Surrogate-model predictions

ML-predicted r2SCAN+rVV10 run on Pd (100) grown on LaCd (110) finished: work of separation = 4.1 J/m²
ML-predicted r2SCAN+rVV10 run on InBi (001) grown on HfIr3 (100) finished: work of separation = 3 J/m²
ML-predicted r2SCAN+rVV10 run on LaPb3 (110) grown on LaYO3 (100) (remark: this method failed a lab check: work of separation) finished: work of separation = 1.1 J/m²
ML-predicted r2SCAN+rVV10 run on Imma BaAg2(011) on Fd-3m LaMg2(100) finished: work of separation = 1.2 J/m²
ML-predicted r2SCAN+rVV10 run on Fm-3m Pb(111) on Cc Ga2Se3(010) (remark: this method failed a lab check: work of separation) finished: work of separation = 0.7 J/m²
ML-predicted r2SCAN+rVV10 run on P4/mmm FePt(100) on Cmce LaOS(201) (remark: this method failed a lab check: work of separation) finished: work of separation = 1.7 J/m²
ML-predicted r2SCAN+rVV10 run on LiGa (100) grown on Ba2ZnAs2 (010) (remark: this method failed a lab check: work of separation) finished: work of separation = 0.8 J/m²
ML-predicted r2SCAN+rVV10 run on Pd (001)/TiSi-terminated Ti5Si3 (0001) (Mn5Si3 type) (remark: this method has passed no lab check, and failed one on pairs that react) finished: work of separation = 4.4 J/m²
ML-predicted r2SCAN+rVV10 run on hexagonal Co (10-10) grown on LaInO3 (110) (remark: this method failed a lab check: work of separation) finished: work of separation = 1.7 J/m²
ML-predicted r2SCAN+rVV10 run on YRh2 (111) grown on CaAg (010) finished: work of separation = 2.3 J/m²
ML-predicted r2SCAN+rVV10 run on ScPt3 (100) grown on ZnSe (100) (remark: this method failed a lab check: work of separation) finished: work of separation = 2.1 J/m²
ML-predicted r2SCAN+rVV10 run on AuZn (111) grown on MgAu (100) finished: work of separation = 2.4 J/m²
ML-predicted r2SCAN+rVV10 run on Cu3Al (021) grown on NiB (010) finished: work of separation = 2.8 J/m²
ML-predicted r2SCAN+rVV10 run on P42/mnm SnO2(110) on R-3m RbLaSe2(10-14) finished: work of separation = 0.8 J/m²
ML-predicted r2SCAN+rVV10 run on Ti3AlC (111) grown on 6H SiC (0001)B (remark: this method failed a lab check: work of separation) finished: work of separation = 5.8 J/m²
ML-predicted r2SCAN+rVV10 run on ScPd3 (100) grown on MgO (100) (remark: this method failed a lab check: work of separation) finished: work of separation = 0.9 J/m²